Estimates, from a fitted model

Each compound, then its ML-estimated atomic volume [Å³]
YTi4Cd3O12 is 11.4
ScGeH11N3O is 10.0
AsH3 is 14.8
Gd2Rb2Te9V2 (Pnma) is 34
Na2MnSO4F3 is 12.6
BaZn2C2O6F2 is 12.1
KBiO4 is 16.8
V6H2SClF2 is 11.9
V3Cu2CeS6 is 17.0
BaYNi3HoO7 is 12.5
K2HfTe3O12 is 14.5
Cs2LiCrC6P6 is 24
Cu3As1.25P0.75O8 is 11.6
Ca2Co(Gd3O6)2 is 14.0
Ba6Cr10O21 is 13.8
Rb2KEuBr6 is 39
CuH6C2SICl is 14.5
NaYI4H8O20 is 11.8
Ge3Sb is 23
CeMn6Te20Sn3 is 29
ScAg0.92Zn0.08 is 19.8
Cd2Pd(OF)2 is 13.3
La(HS)3 is 17.2
Ba3GaSb3 (P21/c) is 38